Estimates for ideal, clean interfaces

Compound, Method, Remark, Ideal work of separation [J/m^2]
Im-3m K(100) on P-6m2 NbN(10-12), ML-r2SCAN+rVV10, -, 1.32
CuNbO3 (021) (C2/m) with a Pt3Si (110) (C2/m) overlayer, ML-r2SCAN+rVV10, this method failed a lab check: work of separation, 1.23
Ir3Si (101) (I4/mcm) with a Mg (10-10) (P6_3/mmc) overlayer, ML-r2SCAN+rVV10, -, 3.46
P-3m1 MgO2H2(0001) on Pnma BaCl2(001), ML-r2SCAN+rVV10, -, 0.43
PtSe2 (0001) (P-3m1) with a W (111) (Im-3m) overlayer, ML-r2SCAN+rVV10, -, 2.2
CuZn (110)/Mn5Si3-structured Ti5Si3 (10−10) interface, ML-r2SCAN+rVV10, "this method has passed no lab check, and failed one on pairs that react", 3.48
La10Si8O3 (10-10) (P6/mmm) with a Co2Si (100) (Pnma) overlayer, ML-r2SCAN+rVV10, -, 3.77
RbLuO2 (0001) (R-3m) with a Zr2InN (0001) (P6_3/mmc) overlayer, ML-r2SCAN+rVV10, this method failed a lab check: work of separation, 0.61
LaGa2 (10-12) (P6/mmm) with a CuAl (001) (C2/m) overlayer, ML-r2SCAN+rVV10, -, 2.48
La2O2S (0001) (P-3m1) with an InPS4 (100) (I-4) overlayer, ML-r2SCAN+rVV10, -, 0.28
Pmmn CuTe(001) on C2/c LaNbO4(110), ML-r2SCAN+rVV10, this method failed a lab check: work of separation, 0.42
P6422 TaSi2(0001) on P3121 IrGe4(0001), ML-r2SCAN+rVV10, -, 3.01